Estimates, from a fitted model

# ML-estimated thermal conductivity [W/(m K)]; ML-estimated bulk modulus [gigapascals]; ML-estimated mean atomic volume [Å³ per atom]; ML-estimated Debye temperature [K]
Ce$_{2}$Os$_{12}$P$_{7}$ is 6.3 240 14.79 330
cubic Yb$_{4}$Si$_{3}$O$_{12}$ (I$\bar{4}$3d) is 4.8 150 12.23 477
scandium oxyiodide is 4.0 39.8 22.6 247
orthorhombic KS$_{2}$BrO$_{2}$ (Pca2$_{1}$) is 1.1 13.4 22.8 191
GaSb$_{2}$Te is 2.9 44.5 30.0 221
Fe2SiO5 (Pnnm) is 6.1 152 11.08 596
NaFeSiGeO6 (C2/c) is 4.9 117 11.08 569
Sc0.3Yb1.7Si2O7 is 4.0 153 12.34 508
NaEu(FeAs)$_{4}$ is 2.2 56 17.85 259
K$_{3}$NaSiSb$_{2}$O$_{7}$ is 1.2 37.8 16.73 297
tetragonal Cs$_{0.2}$Rb$_{0.8}$Sn$_{2}$Br$_{5}$ (I4/mcm) is 0.40 14.0 33.3 130
Mn$_{3}$Sn$_{2}$Se$_{6}$ is 1.5 38.3 23.7 189
SrAg$_{2}$PbSe$_{4}$ is 0.45 42.4 26.1 159
Cs$_{0.75}$Rb$_{2.25}$AgAs$_{4}$S$_{8}$ is 0.55 16.9 28.0 175
Nb$_{2}$RhS$_{4}$ is 3.2 104 17.51 324
Hg$_{2}$Ge$_{3}$Se$_{3}$ is 1.2 28.6 25.0 158
Hg$_{0.96}$Cd$_{0.04}$Se is 1.0 54 28.2 148
Si$_{2.97}$Ge$_{0.03}$N$_{3.71}$O$_{0.22}$ is 31 227 11.10 930
Cs$_{6}$GaP$_{3}$ is 0.53 18.7 37.9 130
Ho3InS6 is 1.5 78 22.7 269
CaCuIrO$_{4}$ is 3.5 123 11.67 343
Nb$_{3}$Se$_{4}$S is 2.8 69 20.1 245
Pt$_{3}$Se$_{8}$ is 2.5 56 20.8 223
rhombohedral Ga$_{0.98}$Yb$_{0.02}$BO$_{3}$ (R$\bar{3}$c) is 14 197 8.57 719
V$_{7}$Te$_{12}$ is 1.9 41.7 23.6 191
CaCuTi2O6 is 2.5 157 10.79 592
SrBaSb2 is 1.2 33.8 38.2 188
Ir$_{0.8645}$Cr$_{0.0455}$Se$_{2}$ is 3.8 116 19.31 239
Al2Ni3Se2 is 10 91 15.01 296
MgH$_{4}$SO$_{6}$ is 1.9 39.7 9.36 484
KGaS$_{2}$O$_{6}$ is 2.3 31.9 14.43 338
KAsS$_{2}$ is 1.5 15.2 27.6 188